Machine-learning estimates, not calculations

ZnO [P6$_{3}$mc, #186], interstitial Ru diffusion, wurtzite, singly positive by estimated r2SCAN => migration barrier 0.8 eV
ZrSiO$_{4}$ [I4$_{1}$/amd, #141], interstitial Al diffusion, zircon-type, singly positive by ML-estimated HSE06 => migration barrier 1.19 eV
Al2O3 [C2/m], Ge migration by the interstitial mechanism, θ-phase, charge -2 by ML-estimated r2SCAN => migration barrier 0.7 eV
CaF2 [Fm-3m], Sn migration by the interstitial mechanism, fluorite-type, charge +4 by ML-predicted r2SCAN => migration barrier 2.49 eV
GeO$_{2}$ [P4$_{2}$/mnm, #136], interstitial Cr diffusion, rutile, net charge 0 by ML-predicted HSE06 => migration barrier 1 eV
Sc2O3 [Ia-3], Ge migration by the interstitial mechanism, bixbyite, charge 0 by estimated r2SCAN => migration barrier 1.02 eV
C [Fd$\bar{3}$m, #227], interstitial Ba diffusion, diamond-cubic, doubly positive by surrogate r2SCAN => migration barrier 3.14 eV
HfO$_{2}$ [P2$_{1}$/c, #14], interstitial I diffusion, monoclinic, singly negative by surrogate HSE06 => migration barrier 1.69 eV
SiC [P6$_{3}$mc, #186], vacancy-assisted diffusion of substitutional I on C sites, 4H, doubly negative by estimated HSE06 => migration barrier 4.21 eV
LiTaO3 [R3c], Ru migration by the interstitial mechanism, rhombohedral, charge +3 by surrogate r2SCAN => migration barrier 2.55 eV
ZrO$_{2}$ [P4$_{2}$/nmc, #137], interstitial Ar diffusion, tetragonal, net charge 0 by ML-r2SCAN => migration barrier 1.23 eV
CdTe [F$\bar{4}$3m, #216], interstitial Mn diffusion, zinc-blende, singly positive by ML-predicted r2SCAN => migration barrier 0.45 eV
ZnSe [F$\bar{4}$3m, #216], interstitial Ti diffusion, zinc-blende, net charge +4 by surrogate r2SCAN => migration barrier 1.69 eV
TaC [Fm$\bar{3}$m, #225], vacancy-assisted diffusion of substitutional Na on C sites, rock-salt by ML-r2SCAN => migration barrier 4.11 eV
BN [P6$_{3}$/mmc, #194], interstitial Co diffusion, hexagonal, singly negative by ML-estimated r2SCAN => migration barrier 0.23 eV
In$_{2}$O$_{3}$ [Ia$\bar{3}$, #206], vacancy-assisted diffusion of substitutional Fe on In sites, bixbyite, doubly positive by ML-HSE06 => migration barrier 2.77 eV
Si$_{3}$N$_{4}$ [P6$_{3}$/m, #176], interstitial Ta diffusion, β-phase, triply positive by surrogate HSE06 => migration barrier 1.02 eV
GaP [F$\bar{4}$3m, #216], vacancy-assisted diffusion of substitutional C on P sites, zinc-blende, net charge 0 by ML-estimated r2SCAN => migration barrier 2.66 eV
GaN [P6$_{3}$mc, #186], interstitial Nb diffusion, wurtzite, net charge 0 by ML-r2SCAN => migration barrier 1.28 eV
AlAs [F$\bar{4}$3m, #216], vacancy-assisted diffusion of substitutional F on As sites, zinc-blende, singly positive by surrogate HSE06 => migration barrier 2.6 eV
YF3 [Pnma], As migration by the interstitial mechanism, orthorhombic, charge +3 by ML-predicted HSE06 => migration barrier 1.62 eV
Si [Fd$\bar{3}$m, #227], vacancy-assisted diffusion of substitutional Y on Si sites, diamond-cubic, doubly negative by ML-r2SCAN => migration barrier 2.57 eV
InP [F-43m], S migration by the interstitial mechanism, zinc-blende, charge +2 by ML-predicted HSE06 => migration barrier 1.38 eV
Y2O3 [Ia-3], Cl migration by the interstitial mechanism, bixbyite, charge +1 by estimated r2SCAN => migration barrier 1.68 eV